Estimates, from a fitted model

For each compound: ML-estimated thermal conductivity [W/(m K)]; ML-estimated Debye temperature [K]
Pd0.7Au0.3 (I41/amd) | 67 235
CrTaAs | 5.2 353
Nb3Rh0.82Au0.18 | 11.6 350
BeAl1.977Mn0.023O4 | 29.7 1037
Ti2Ce3Ba3Sb5 | 1.08 184
Zn0.46Sr0.54F2 | 1.99 307
IrSiTe3 | 2.60 197
Tb0.0989Ti2.3731Al1.512Si0.016 | 7.9 470
La0.01Yb0.99VO4 (I41/amd) | 4.34 422
TbAs2Pd | 9.4 261
Pr2.85Nd0.15TaO7 (Cmcm) | 1.07 406
GaCa3Sb3 | 1.48 246
ZnTl2GeTe4 | 0.53 138
Mg2SO3F2 | 3.70 516
AgSb2 | 16.6 178
La0.98Fe0.02O2 | 4.16 387
TlTe3 | 2.14 129
SeH8C4F2 | 1.73 237
Tb0.25Ca0.75Zn2 | 24.7 287
ZnSnP0.29As1.71 (I-42d) | 2.64 289
CuBaSe2 | 0.91 214
AgLa3Rb2S6 | 1.01 232
GeSbBr | 2.18 178
HfSbGa (F-43m) | 15.4 275
AgCdSb | 13.5 166
Bi3Al2Cs5S3Cl14 | 0.344 150
Co7Na2As8Br6 | 2.02 251
BiCdAg | 21.9 143